(01-15) LaAgHf2O6 surface (space group R32, #155); ML-r²SCAN; E_vac − E_VBM: 5.48 eV
ML SnS2 contacted by Sb (0001); ML-r²SCAN+rVV10; unrelaxed separation energy per unit area: 0.28 J m-2
La2YCoBi (space group P4/mmm); ML-r²SCAN; predicted VBM–CBM gap: 0.00 eV
Gd2NiMnO6 (space group P21/c, #14); ML-r²SCAN+U; CBM effective mass: 2.33 m₀
AgInC4N4 (space group P-43m, #215); ML-r²SCAN; CBM effective mass: 2.68 m₀
AgNiGaF6 (space group C2/c); ML-r²SCAN+U; CBM effective mass: 0.55 m₀
La2Ni3ZnAs4 (space group P-4m2); ML-r²SCAN; G: 51 GPa
a-Te0.48Sb0.25Ge0.21Al0.06; ML-HSE06 (remark: a learned potential made the glass); predicted electronic gap not counting tail states: 1.28 eV
Mg(OH)2 (space group Fd-3m, #227); ML-HSE06; predicted VBM–CBM gap: 6.04 eV
Nd12Si6Ag2Sb2Se9O27 (space group P-1, #2); ML-r²SCAN (remark: 4f levels left out); predicted VBM–CBM gap: 2.04 eV
(10-14) Ta4CN3 surface (space group P63/mmc, #194); ML-PBEsol; work function φ: 4.14 eV
Ba3Rh2Ga9 (space group Immm, #71); ML-r²SCAN; plasma frequency: 2.90 eV
KVBr3·2H2O (space group P-1, #2); ML-r²SCAN+U (remark: without LO-TO splitting); top zone-centre optical mode: 3620 cm^-1
FrC3H2O3N3·H2O (space group P-1, #2); ML-HSE06; predicted VBM–CBM gap: 6.10 eV
CsVB2O6 (space group Pmn21, #31); ML-HSE06; electronic dielectric constant: 2.85
Rb6Li5Cr4Cl23 (space group I212121, #24); ML-r²SCAN+U+rVV10; m_h*: 11.1 m₀
(10-14) LiPO3 surface (space group R-3c, #167), from the bulk band edges; ML-r²SCAN; E_vac − E_VBM: 8.31 eV
BaTiO3/LaScO3 heterojunction, pseudomorphic on Ca0.5Pb0.5HfO3(001); an ML model of a dielectric-dependent hybrid with spin–orbit coupling (remark: this method failed a lab check); VBO (first layer relative to the second layer): 0.36 eV
AgSeF5 (space group Pnma, #62); ML-r²SCAN+rVV10; formation enthalpy: -1.69 eV per atom
Ba8Li3P4N5 (space group P6mm); ML-r²SCAN; formation enthalpy: -0.88 eV per atom
Fd-3m LaPt2 (100)/Ima2 Ca2Ga2O5 (010); ML-r²SCAN+rVV10 (remark: this method failed a lab check); interfacial work of separation: 2.28 J m-2
PbThBr6 (space group P-31c, #163); ML-r²SCAN; electronic part of the relative permittivity at the r²SCAN level: 3.91
Tl2Zn2InBr4Cl3 (space group P2/c, #13); ML-r²SCAN; electronic part of the relative permittivity at the r²SCAN level: 3.77
Ti2Sb2Zr (space group I4/mmm); ML-r²SCAN; B_0: 105 GPa